Estimates for ideal, clean interfaces

compound, theory, work of separation [J/m²]
P63/mmc Cd(10-10) on P21212 Pd7Se4(010), ML-estimated r2SCAN+rVV10, 2.1
F-43m CdTe(110) on C2/c ZrMo2O8(001), ML-estimated r2SCAN+rVV10, 0.3